Machine-learning estimates, not calculations

Q: What does estimated r2SCAN give for molybdenum hopping via vacancies in GaN in P63mc (wurtzite, on Ga's site, paired with a vacancy of Ga, charge -2)?
A: The migration energy is 2.67 eV.

Task: estimate the surrogate r2SCAN result for Ni-site W with an adjacent Ni vacancy in NiSi in Pnma (orthorhombic).
Answer: rate-limiting migration barrier 2.54 eV

Q: What does surrogate HSE06 give for B_Hf with a neighbouring V_Hf, q = -5 in polar orthorhombic HfO2?
A: The diffusion barrier is 2.24 eV.

Task: estimate the estimated r2SCAN result for the +2 state of vacancy-mediated Re_C (V_C partner) in SiC (3C).
Answer: migration enthalpy 5.44 eV